Estimated by a model fitted to DFT

- Ti(0001) on MoC(10−10) (tungsten carbide structure): surrogate r2SCAN+rVV10 (remark: this method has passed no lab check, and failed one on pairs that react) work of separation 6.37 J m-2
- Im-3m Na(100) on Pm-3m Ni3Ge(111): surrogate r2SCAN+rVV10 work of separation 1.42 J m-2
- Ni₂Si(001) [Pnma] with a MoP₂(021) [Cmc2₁] overlayer: surrogate r2SCAN+rVV10 work of separation 2.99 J m-2
- Cu₂ZnSnSe₄(100) [I4̄] with a CrN(100) [Fm3̄m] overlayer: surrogate r2SCAN+rVV10 work of separation 0.58 J m-2
- Ru(0001) on V-ended V3Si(001) (A15 structure): surrogate r2SCAN+rVV10 (remark: this method has passed no lab check, and failed one on pairs that react) work of separation 5.11 J m-2
- Sn(110) [I4₁/amd] with an Ir₂Si(100) [Pnma] overlayer: surrogate r2SCAN+rVV10 work of separation 2.99 J m-2
- In₆WO₁₂(123̄1̄) [R3̄] with a TaC(100) [Fm3̄m] overlayer: surrogate r2SCAN+rVV10 (remark: this method failed a lab check: work of separation) work of separation 1.84 J m-2
- P21/c MoO2(10-1) on Fd-3m YRh2(110): surrogate r2SCAN+rVV10 work of separation 2.84 J m-2
- InAs(110) [F4̄3m] with a BaGeF₆(112̄0) [R3̄m] overlayer: surrogate r2SCAN+rVV10 work of separation 0.24 J m-2
- P₂O₅(100) [Pnma] with a PdCoO₂(0001) [R3̄m] overlayer: surrogate r2SCAN+rVV10 (remark: this method failed a lab check: work of separation) work of separation 0.77 J m-2
- BAs(100) [F4̄3m] with an YB₆(111) [Pm3̄m] overlayer: surrogate r2SCAN+rVV10 (remark: this method failed a lab check: work of separation) work of separation 1.75 J m-2
- NaInSe₂(101̄4) [R3̄m] with an YbHg(100) [Pm3̄m] overlayer: surrogate r2SCAN+rVV10 (remark: this method failed a lab check: work of separation) work of separation 1.88 J m-2